# Machine-learning estimates

Q: What does ML-HSE06 give for ZnMnTeO6 in P312?
A: The electronic polarisability is 12.8 Å³ per formula unit.

Q: What does ML-r2SCAN give for Ba2AgIn7 in P-4m2?
A: The reflectance (λ = 633 nm) is 59.7 %.

Task: estimate the ML-r2SCAN+rVV10 result for Sr2CaAg in Cmcm.
Answer: B/G 2.60

Task: estimate the ML-r2SCAN result for La5MgTe6 in C2/m.
Answer: ρλ product along the least favorable axis 32.8 ×10⁻¹⁶ Ω m²